Rough figures, taken from calculations and perturbed at random.

Note that the approximate DFT-r2SCAN migration barrier (in all three dimensions) for vacancy-mediated Mn diffusion on the Ta sublattice in bcc Ta is about 1.12 eV.
According to approximate DFT-r2SCAN, the migration barrier (in all three dimensions) for vacancy-mediated Sn diffusion on the Si sublattice in 3C-SiC (-1 charge state, unpaired electrons: 1) (remark: The final single points moved r2SCAN's barrier by -0.13 eV, so it depends on the k-points, or on which electronic state a run finds; At the lowest form or the saddle a carrier is only weakly bound, and spreads over much of the supercell) equals 3.71 eV.
For vacancy-mediated Ge diffusion on the In sublattice in zincblende InP (-2 charge state), approximate DFT-r2SCAN gives the migration barrier (in all three dimensions) as 2.54 eV.
For vacancy-mediated S diffusion on the O sublattice in hexagonal La₂O₃ (neutral) (remark: At the highest saddle the closed shell isn't the lowest electronic state; In r2SCAN a state with 2 unpaired electrons is lower at the lowest form or the saddle, and no path was calculated in it), the migration barrier (within the (0 0 1) plane) expected from approximate DFT-HSE06 is 3.26 eV.
For Fᵢ migration in orthorhombic Si₂N₂O (-1 charge state), approximate DFT-r2SCAN gives the migration barrier (along [0 0 1]) as about 0.90 eV.
Entry for Auᵢ migration in wurtzite GaN (+1 charge state): approximate DFT-r2SCAN migration barrier (within the (0 0 1) plane) = about 0.99 eV.
With approximate DFT-HSE06, the migration barrier (within the (0 0 1) plane) for Zrᵢ migration in wurtzite GaN (+4 charge state) (remark: In r2SCAN a form with the displaced host atom further from the guest, or the host further rearranged, lies up to 0.2 eV below the lowest compact form) is 1.6 eV.
Based on approximate DFT-HSE06, the migration barrier (in all three dimensions) for Br migration by the interstitial mechanism in TiO2 (P42/mnm, rutile, charge -1) (remark: In r2SCAN another form that isn't compact lies up to 0.2 eV below the one that the barrier counts from; The lowest form's or the saddle's largest moves, in the smaller cell and then in HSE06, add up to over 0.8 Å, so HSE06's value is less sure) is estimated at 1.5 eV.
With the approximate DFT-r2SCAN functional, the migration barrier (along [0 0 1]) for Sbᵢ migration in α-quartz SiO₂ (-1 charge state) (remark: r2SCAN's barrier changed by +0.34 eV from the smaller supercell to the larger, so it may not be converged in the cell's size; The lowest form's or the saddle's largest moves, in the smaller cell and then in HSE06, add up to over 0.8 Å, so HSE06's value is less sure) works out to about 0.80 eV.
The table lists the approximate DFT-r2SCAN migration barrier (in all three dimensions) for Fᵢ migration in fcc Cu as 0.51 eV.
With exchange and correlation described by approximate DFT-HSE06, the migration barrier (in all three dimensions) for C migration by the interstitial mechanism in MgO (Fm-3m, rock-salt, charge 0, unpaired electrons: 2) is about 2.98 eV.
Checked the approximate DFT-r2SCAN migration barrier (in all three dimensions) for Ag migration by the interstitial mechanism in SiGe (F-43m, ordered zinc-blende, charge +1) and got 0.58 eV.
Within the approximate DFT-HSE06 approximation, the migration barrier (within the (0 0 1) plane) for Cl migration by the vacancy mechanism in Al2O3 (R-3c, corundum, on O's site, paired with a vacancy of O, charge +1) (remark: At the highest saddle the closed shell isn't the lowest electronic state) takes the value 4.80 eV.
The approximate DFT-HSE06 prediction for the migration barrier (along [0 1 0]) of Bᵢ migration in orthorhombic YF₃ (+3 charge state) is about 0.83 eV.
In approximate DFT-HSE06, the migration barrier (in all three dimensions) associated with Mg migration by the vacancy mechanism in Y2O3 (Ia-3, bixbyite, on Y's site, paired with a vacancy of Y, charge -4) (remark: The guest and the vacancy have formal charges of one sign, so they may repel, and be kept together only by the definition) is 2.1 eV.
